Estimates, from a fitted model

For each compound: ML-estimated formation enthalpy [eV per atom]; ML-estimated bulk modulus B [GPa]; ML-estimated thermal conductivity λ [W/(m K)]
auric iodide = -0.06 13 0.71
ErMg$_2$Fe$_2$ = -0.04 64 11
Na$_2$Sb$_4$Se$_7$ = -0.49 25 0.77
Y$_7$Cl$_{10}$ = -2.11 34 1.7
GaOs = -0.13 250 40
skutterudite Sb$_3$Ru = -0.23 100 5.0
BeCd$_2$S$_3$ = -0.88 72 3.1
LaFeSe$_3$ = -1.35 64 1.1
RbPt$_3$ = -0.10 110 19
Rb$_3$B$_3$Tl$_2$F$_{14}$ = -2.90 20 0.8
Ca2Sn17 = -0.25 47 20
YFe$_9$Cu$_3$ = -0.02 120 17
HfMg = -0.01 66 29
Mn2Si3S8 = -0.92 34 2.9
lithium hexafluorostannate = -2.99 46 4.5
Cs$_3$Fe$_2$Hg$_2$Br$_5$Cl$_8$ = -1.28 15 0.60
Rb3Co5B2O11 = -1.78 80 2.9
Au$_2$O$_6$ = 0.13 34 7.2
Ti$_3$Be$_7$ = -0.26 130 37
phosphorus(V) sulfide = -0.24 10 3.6
Tb2Pb2O7 = -2.33 160 1.6
TiNi$_2$Ge = -0.57 170 9
cubic GeIr$_3$ (space group Pm$\bar{3}$n) = -0.16 300 6.5
CaH$_4$SI$_6$ = -0.60 12 0.78